Estimates for ideal, clean interfaces

{"formula": "PtSn(10-10)/Ru(10-10)", "xc": "ML-estimated r2SCAN+rVV10", "ideal work of separation [J/m^2]": 3.36}
{"formula": "Au(111)/SiO2(100) [I-42d]", "xc": "ML-estimated r2SCAN+rVV10", "remark": "this method failed a lab check: work of separation", "ideal work of separation [J/m^2]": 1.26}
{"formula": "monoclinic Al2O3(100)/Ca3WO6(001)", "xc": "ML-estimated r2SCAN+rVV10", "ideal work of separation [J/m^2]": 1.48}
{"formula": "Pnma ZrGe(110) on P42/mnm ZnF2(100)", "xc": "ML-estimated r2SCAN+rVV10", "remark": "this method failed a lab check: work of separation", "ideal work of separation [J/m^2]": 1.31}
{"formula": "P63/mmc Zr(10-11) on P42/mnm TaO2(100)", "xc": "ML-estimated r2SCAN+rVV10", "ideal work of separation [J/m^2]": 2.69}
{"formula": "F-43m ZnSe(110) on P21/c Ba3As14(010)", "xc": "ML-estimated r2SCAN+rVV10", "ideal work of separation [J/m^2]": 0.51}
{"formula": "BaF2(110)/Te(10-10)", "xc": "ML-estimated r2SCAN+rVV10", "ideal work of separation [J/m^2]": 0.35}
{"formula": "I4/mcm Cr5B3(001) on Pm-3m TiTc(111)", "xc": "ML-estimated r2SCAN+rVV10", "ideal work of separation [J/m^2]": 5.4}
{"formula": "Li2Se(110)/Rh2S3(100)", "xc": "ML-estimated r2SCAN+rVV10", "ideal work of separation [J/m^2]": 0.84}
{"formula": "GaGeTe(0001)/BeTe(111)B", "xc": "ML-estimated r2SCAN+rVV10", "ideal work of separation [J/m^2]": 0.19}
{"formula": "WSi2(110)/KLaTe2(0001)", "xc": "ML-estimated r2SCAN+rVV10", "remark": "this method failed a lab check: work of separation", "ideal work of separation [J/m^2]": 0.35}
{"formula": "Ta2N(11-2-1)/SrGa4(101)", "xc": "ML-estimated r2SCAN+rVV10", "ideal work of separation [J/m^2]": 2.51}
{"formula": "WP2(010)/SrCaGe(100)", "xc": "ML-estimated r2SCAN+rVV10", "remark": "this method failed a lab check: work of separation", "ideal work of separation [J/m^2]": 1.58}
{"formula": "AuZn(100)/Bi4Se3(0001)", "xc": "ML-estimated r2SCAN+rVV10", "ideal work of separation [J/m^2]": 0.87}
{"formula": "PbS(100)/Zn2SnO4(001) [spinel (100)]", "xc": "ML-estimated r2SCAN+rVV10", "ideal work of separation [J/m^2]": 1.21}
{"formula": "PbBr2(001)/BaZnOS(011)", "xc": "ML-estimated r2SCAN+rVV10", "ideal work of separation [J/m^2]": 0.48}